# Predictions of a model fitted to DFT for real and hypothetical materials

Crystal & Space group & Case & Method & Remark & Result \\
\hline
aluminium nitride & P6$_{3}$mc & point defect $\mathrm{Si_{Al}}$ & ML-PBE0 & further charges may be stable & transition level above valence band (+1/0) 5.78 eV \\
thorium(IV) selenide & Pnma & - & ML-r2SCAN+rVV10 & - & predicted band gap 0.87 eV \\
ScTaS$_{3}$ & Pnma & - & ML-r²SCAN & - & shear modulus 38.9 GPa \\
Fm$\bar{3}$m LiF(100)/P$\bar{4}$m2 AlInAs$_{2}$(100) [zincblende (110)] interface & - & - & ML-r2SCAN+rVV10 with HSE06 band edges & - & valence offset (film less substrate) -5.97 eV \\
YB$_{2}$/O-terminated diamond(111) Schottky contact & - & - & ML-r²SCAN & - & interface energy -6.40 J/m² \\
silicon zirconium phosphorus oxide glass (Zr/(Si+Zr+P) = 0.24, P/(Si+Zr+P) = 0.13) & - & - & ML-r²SCAN & a learned potential made the glass & static dielectric constant 6.05 \\
Fm$\bar{3}$m RbF(100)/C2/m Ga$_{2}$O$_{3}$(100) interface & - & - & ML-r2SCAN+rVV10 with HSE06 band edges & - & valence offset (film less substrate) -1.48 eV \\
SiBAlON glass (20.7 at.% Si, 11.2 at.% B, 9.5 at.% Al, 31.1 at.% O and 27.6 at.% N) & - & - & ML-r2SCAN+rVV10 & a learned potential made the glass & Young's modulus 139 GPa \\